Learned estimates of DFT results (not first-principles results)

We ran ML-r²SCAN on CoIr2S5 in P-1 and found that its plasma frequency is 1.3 eV.

We ran ML-HSE on Y31AlN32 in P-43m and found that its estimated band gap is 1.3 eV.

We ran ML-DD-RSH-CAM on interstitial I in Na3PuI6 in C2 (remark: further charges may be stable) and found that its transition level above valence band (+1/0) is 1.8 eV.

We ran ML-r2SCAN+rVV10 on Ag3Fr3As2 in R-3m and found that its hole mass is 0.9 m_e.